Output of a DFT surrogate for materials that may not exist (not calculations).

Within ML-r2SCAN+rVV10, BiTlP2Se6 (space group P21/c) is found to have an elastic shear modulus of 11 GPa.
The (001) surface plane of Be2SrAs2 (space group I4/mmm) was studied in ML-r2SCAN+rVV10, where its surface energy σ equals 0.8 J/m².
Within ML-r2SCAN+rVV10 with HSE06 band edges, RuAl(110) in contact with La2SiO5(100) is found to have a Schottky barrier height for electrons of 2.6 eV.
The (112) surface plane of dimolybdenum pentasulfide (space group C2/m) was studied in ML-r²SCAN, where its surface energy σ equals 0.2 J/m².